compound & space group & theory & remark & result \\
\hline
Co(0001) on B2O3(01−11) (trigonal boria structure) & - & ML-r²SCAN+rVV10 & this method failed a lab check & interfacial cleavage energy 0.52 J m⁻² \\
Cu$_3$VTeS$_3$ & P2$_1$, no. 4 & ML-r²SCAN and r²SCAN+rVV10 & - & high-frequency dielectric constant 8.8 \\